Source of all values: a machine-learned model estimating the named method's output, not calculations or measurements. Some random noise has been added.

If you need the segregation energy (energy change on moving the dopant from inside the semiconductor to its most stable interface site) for one Mg atom in place of a host Ge atom placed at the TaSi₂ (CrSi2 type)-on-Ge(110) interface (remark: an idealized interface), surrogate r2SCAN meta-GGA gives -1.3 eV.
Turning to one Co atom in an interstitial position at the junction of Yb₃Ge₅ and SiGe(001) (remark: an idealized interface), the surrogate r2SCAN meta-GGA best-site segregation energy amounts to -1.7 eV.
Going by surrogate r2SCAN meta-GGA, the solute segregation energy (energy with the dopant at its preferred interface site less that with it in the semiconductor) for one Pt atom in an interstitial position at the plane of contact between TiAl and SiGe(110) (remark: an idealized interface) should be -2.5 eV.
When substitutional Zn at the buried interface of TiAl₃ (D022)-covered Si(111) (remark: an idealized interface) is treated with surrogate r2SCAN meta-GGA, the bulk-to-interface transfer energy (dopant energy at the best interface site minus that in the semiconductor) is -1.4 eV.
Checked the surrogate r2SCAN meta-GGA segregation energy (final minus initial energy as the dopant leaves the semiconductor interior for the best interface site) for the Al_Ge substitutional defect at the Ge(001) face beneath a layer of Sc₅Si₃ (remark: an idealized interface) and got about -0.9 eV.
Modelling C occupying one Ge site at the buried interface of C₄₉-TiSi₂ (C49)-covered Ge(001) (remark: an idealized interface) with surrogate r2SCAN meta-GGA, one finds that the segregation energy (energy change on moving the dopant from inside the semiconductor to its most stable interface site) is -0.80 eV.
Within the surrogate r2SCAN meta-GGA approximation, the segregation energy (final minus initial energy as the dopant leaves the semiconductor interior for the best interface site) for N on the Si sublattice at the interface of Si(111) with an overlayer of Hf₅Ge₃ (remark: an idealized interface) takes the value -3.44 eV.
